Machine-learning estimates, not calculations

surrogate HSE06 run on 4H-SiC, nearest-neighbor pair of a niobium atom occupying a carbon site and carbon replacing a silicon atom (remark: shallow levels aren't counted) finished: ε(0/-1) − E_V = 2.85 eV
estimated HSE06 run on monoclinic HfO2, Cu_Hf-F_i complex (remark: shallow levels aren't counted) finished: E(-1/-2) − E_VBM = 1.65 eV
ML-HSE06 run on α-quartz SiO2, complex of As in place of one Si atom and an extra, interstitial N atom finished: fixed-charge binding energy (q = 0) = 2.57 eV
surrogate r2SCAN run on ZrO2 (space group P42/nmc), Ar migration by the interstitial mechanism, tetragonal, charge 0 finished: diffusion barrier = 1.28 eV